Estimated by a model fitted to DFT

{"compound": "c-Si", "system": "Pt replacing a Si atom paired with an extra, interstitial Mn atom", "method": "estimated HSE06", "binding energy (positive if they attract) (Pt_Si(-1) + Mn_i(0) → Pt_Si–Mn_i(-1)) [eV]": 1.46}